Machine-learning estimates, not calculations

wurtzite ZnO in P63mc, complex of a C_O substitution and a Si atom occupying a Zn site
functional: surrogate HSE06
remark: shallow levels aren't counted
transition level for +2/+1 relative to the VBM: 0.61 eV

wurtzite AlN in P63mc, nearest-neighbour configuration of substitutional Si on the Al site and a single As atom replacing N
functional: surrogate HSE06
remark: shallow levels aren't counted
+3/+2 level relative to the VBM: 0.07 eV

monoclinic HfO2, nearest-neighbor pair of a Sr_Hf substitution and aluminum in place of one hafnium atom
functional: surrogate HSE06
remark: shallow levels aren't counted
ε(0/-1) above the valence band maximum: 0.8 eV

monoclinic ZrO2, W_Zr-H_i pair
functional: surrogate HSE06
remark: shallow levels aren't counted
+3/+2 ionization level above the VBM: 2.82 eV

β-Si3N4, Li_i interstitial beside zirconium on the silicon site
functional: ML-predicted HSE06
remark: shallow levels aren't counted
thermodynamic -1/-2 level above the valence band: 5.5 eV

β-Ga2O3, 1NN complex of the Na interstitial with the Li-on-Ga substitution
functional: estimated HSE06
remark: shallow levels aren't counted
transition level above valence band (0/-1): 1.08 eV

α-Al2O3, single Sn atom replacing Al paired with one C atom in place of a host Al atom at nearest-neighbour distance
functional: surrogate HSE06
remark: shallow levels aren't counted
energy of the 0/-2 transition above the valence band top: 5.32 eV

α-quartz GeO2, first-neighbour pair formed by a vacant Ge site and one Ag atom in place of a host Ge atom
functional: ML-estimated HSE06
remark: shallow levels aren't counted
E(-2/-3) − E_VBM: 3.79 eV

HfZrO4 in Pc, complex of Mn on the Hf site and Zn replacing a Zr atom, an ordered alloy
functional: estimated HSE06
remark: shallow levels aren't counted
(+1/0) level measured from the valence band maximum: 0.93 eV

diamond cubic Si in Fd-3m, first-neighbour pair formed by interstitial Na and C at an interstitial site
functional: estimated HSE06
remark: shallow levels aren't counted
transition level above valence band (+1/0): 0.59 eV

4H-SiC, N at a site normally held by C directly beside one Re atom in place of a host C atom
functional: estimated HSE06
remark: shallow levels aren't counted
transition level for 0/-1 relative to the VBM: 3.14 eV

cubic Y2O3 in Ia-3, F occupying one O site and one Li atom in an interstitial position on neighbouring sites
functional: surrogate HSE06
remark: shallow levels aren't counted
position of the +2/0 level above the VBM: 4.62 eV

wurtzite GaN, complex of a Mg atom occupying a Ga site and a vacant N site
functional: ML-predicted HSE06
remark: shallow levels aren't counted
thermodynamic charge transition level (+2/0) from the valence band: 0.77 eV

alpha-BeO, vanadium at an interstitial site paired with vanadium at an interstitial site
functional: ML-HSE06
remark: shallow levels aren't counted
charge-state transition level (-2/-3) referenced to the VBM: 9.58 eV

bulk 2H-MoS2, F on S's site next to Sr on Mo's site
functional: estimated HSE06
remark: shallow levels aren't counted
ε(+1/0) above the valence band maximum: 0.05 eV

alpha-quartz SiO2 in P3221, one Li atom in an interstitial position immediately neighbouring a single Na atom replacing Si
functional: surrogate HSE06
remark: shallow levels aren't counted
(0/-1) level measured from the valence band maximum: 2.3 eV

2H-WSe2 in P63/mmc, F_Se-Si_W pair
functional: ML-HSE06
remark: shallow levels aren't counted
0/-1 level, VBM-referenced: 0.23 eV

crystalline InGaZnO4, with Ga and Zn ordered in rows, Al_In-Mg_Zn pair
functional: ML-estimated HSE06
remark: shallow levels aren't counted
+1/0 charge-state transition energy above the VBM: 0.06 eV

diamond, Ru on the C sublattice paired with the Si_C substitutional defect at nearest-neighbour distance
functional: ML-HSE06
remark: shallow levels aren't counted
transition level above valence band (0/-1): 4.45 eV

Si2N2O in Cmc21, P occupying one O site in the first coordination shell of a single Cu atom replacing Si
functional: ML-HSE06
remark: shallow levels aren't counted
transition level above valence band (+2/+1): 1.35 eV